Predictions of a model fitted to DFT for real and hypothetical materials (not first-principles results)

[ML-r2SCAN+rVV10] NbN(10-11) (P-6m2)/NbAs(103) (I41md): contact potential = -1.17 eV
[ML-r2SCAN+rVV10] Mg(10-10) (P63/mmc)/YMg(111) (Pm-3m): contact potential = 0.71 eV
[ML-r2SCAN+rVV10] NbSe2(0001) (P63/mmc)/TiIr3(100) (Pm-3m): contact potential = 0.75 eV
[ML-r2SCAN+rVV10] In(001) (I4/mmm)/MoO2(010) (P21/c): contact potential = -2.12 eV
[ML-r2SCAN+rVV10] Li(110) (Im-3m)/TaC(100) (Fm-3m): contact potential = -0.31 eV
[ML-r2SCAN+rVV10] TaS2(0001) (P63/mmc)/TiC(100) (Fm-3m): contact potential = 1.44 eV
[ML-r2SCAN+rVV10] NbRu(101) (P4/mmm)/NiGe(001) (Pnma): contact potential = -0.05 eV
[ML-r2SCAN+rVV10] P63/mmc PdTe(10-11) on Pm-3m YAg(110): contact potential = 1.47 eV
[ML-r2SCAN+rVV10] Fm-3m Al(100) on Pm-3m ZrIr3(100): contact potential = -0.81 eV
[ML-r2SCAN+rVV10] Pt(111) (Fm-3m)/AlB2(10-12) (P6/mmm): contact potential = 1.43 eV
[ML-r2SCAN+rVV10] TaSi2(0001) (P6422)/MgPd(110) (Pm-3m): contact potential = 0.07 eV
[ML-r2SCAN+rVV10] AlTi4N3(0001) (P63/mmc)/NbB(001) (Cmcm): contact potential = 1.45 eV